Estimates for ideal, clean interfaces

Calculations on Mo3Si (100) [Pm-3n] on K2PtCl6 (111) [Fm-3m] with ML-estimated r²SCAN+rVV10 (remark: this method failed a lab check: work of separation) yield an ideal work of separation (W_sep) of 1.5 J m⁻². With ML-estimated r²SCAN+rVV10, we obtain for NbIr (101) [P4/mmm] on CoAsS (010) [Pca21] (remark: this method failed a lab check: work of separation) an ideal work of separation (W_sep) of 2.5 J m⁻². Calculations on Nb2GaC (0001) [P63/mmc] on Zr5Al3C (0001) [P63/mcm] with ML-estimated r²SCAN+rVV10 yield an ideal work of separation (W_sep) of 4.3 J m⁻². With ML-estimated r²SCAN+rVV10, we obtain for TiTc (100) [Pm-3m] on Pt2Ge3 (100) [Pnma] an ideal work of separation (W_sep) of 4.9 J m⁻². Calculations on Cu2ZnGeS4 (001) [I-42m] on Ta3N5 (110) [Cmcm] with ML-estimated r²SCAN+rVV10 yield an ideal work of separation (W_sep) of 0.9 J m⁻². With ML-estimated r²SCAN+rVV10, we obtain for MoSi2 (110) [I4/mmm] on Sm2O2Te (101) [I4/mmm] (remark: this method failed a lab check: work of separation) an ideal work of separation (W_sep) of 1.2 J m⁻². Calculations on Zr3O (11-23) [R-3c] on Co (10-10) [P63/mmc] with ML-estimated r²SCAN+rVV10 yield an ideal work of separation (W_sep) of 4.2 J m⁻². Calculations on Y2BiO2 (103) [I4/mmm] on LaCu2 (10-10) [P6/mmm] with ML-estimated r²SCAN+rVV10 yield an ideal work of separation (W_sep) of 1.7 J m⁻². With ML-estimated r²SCAN+rVV10, we obtain for the RuAl (110)–CuAl2-structured Ni2B (101) interface (remark: this method has passed no lab check, and failed one on pairs that react) a separation work of 4.4 J m⁻². Calculations on HfTe5 (010) [Cmcm] on NaYS2 (0001) [R-3m] with ML-estimated r²SCAN+rVV10 (remark: this method failed a lab check: work of separation) yield an ideal work of separation (W_sep) of 0.3 J m⁻². With ML-estimated r²SCAN+rVV10, we obtain for VIr3 (100) [Pm-3m] on NbN (100) [Fm-3m] an ideal work of separation (W_sep) of 3.9 J m⁻². With ML-estimated r²SCAN+rVV10, we obtain for P42/mnm Ti2N(110) on P63/mmc Ru2B3(10-12) an ideal work of separation (W_sep) of 5.5 J m⁻². With ML-estimated r²SCAN+rVV10, we obtain for P4/mmm TiAl(101) on Pm-3m NdZn(111) an ideal work of separation (W_sep) of 2.6 J m⁻². With ML-estimated r²SCAN+rVV10, we obtain for CoB (110) [Pnma] on Er2O2Se (01-11) [P-3m1] (remark: this method failed a lab check: work of separation) an ideal work of separation (W_sep) of 1.7 J m⁻². With ML-estimated r²SCAN+rVV10, we obtain for CuTe (001) [Pmmn] on LaCd (100) [Pm-3m] an ideal work of separation (W_sep) of 1.8 J m⁻². With ML-estimated r²SCAN+rVV10, we obtain for KErTe2 (10-14) [R-3m] on CuGaSe2 (110) [I-42d] an ideal work of separation (W_sep) of 0.4 J m⁻².